Surrogate-model predictions

Formula, Theory, Remark, Ideal work of separation (W_sep) [J m⁻²]
antifluorite Rh2P(111)/cubic Fe(100), ML-r2SCAN+rVV10, -, 3.18
cubic LaSb(100)/cubic LaSn3(100), ML-r2SCAN+rVV10, -, 1.42
WC-type MoP(10-10)/trigonal MgBe2N2(10-11), ML-r2SCAN+rVV10, this method failed a lab check: work of separation, 0.73
fcc Pd(111)/cubic PbTe(100), ML-r2SCAN+rVV10, this method failed a lab check: work of separation, 2.01
rhombohedral MoB2(10-11)/CsCl-type LiTl(110), ML-r2SCAN+rVV10, -, 2.24
hexagonal Ru(10-11)/orthorhombic ZnGeN2(100), ML-r2SCAN+rVV10, this method failed a lab check: work of separation, 2.78
cubic LaPb3(111)/trigonal Pd3P2S8(0001), ML-r2SCAN+rVV10, this method failed a lab check: work of separation, 0.37
cubic V3Sn(100)/rutile IrO2(110), ML-r2SCAN+rVV10, -, 4.39
orthorhombic Pt2Ge3(001)/tetragonal Sn(100), ML-r2SCAN+rVV10, -, 1.55
cubic VN(100)/tetragonal PbTiO3(100), ML-r2SCAN+rVV10, this method failed a lab check: work of separation, 2.46
rhombohedral Pt3Te4(0001)/orthorhombic Ca2Sn(001), ML-r2SCAN+rVV10, this method failed a lab check: work of separation, 0.91
P63/mmc Tc(0001) on Pnma Pd3B(001), ML-r2SCAN+rVV10, -, 3.95
tetragonal Ti5Te4(110)/zircon-type HfSiO4(110), ML-r2SCAN+rVV10, this method failed a lab check: work of separation, 0.39
C15 LuIr2(111)/tetragonal Nb5Se4(110), ML-r2SCAN+rVV10, -, 2.45
tetragonal NbPd3(001)/cubic YIr2(100), ML-r2SCAN+rVV10, -, 5.08
fluorite-type NiSi2(110)/cubic RuAl(110), ML-r2SCAN+rVV10, -, 3.9